single-layer BiOI contacted by As (01-12) was studied in ML-r2SCAN+rVV10, where its unrelaxed work of separation equals 0.27 J/m².

Within ML-DFT-r2SCAN, V24BiP3W9 (space group P-31m, trigonal) is found to have a bulk modulus of 224 GPa.